In addition, the ML-estimated low-frequency dielectric constant of NiWS₄ is 10.5.
In addition, the ML-estimated thermal conductivity of ZrK₈S₆ is 1.96 W/mK.
In addition, the ML-estimated bulk modulus of Sr₃MgO₄ is 88 GPa.
In addition, the ML-estimated band gap of Tl₂HgGeSe₄ is 1.48 electronvolts.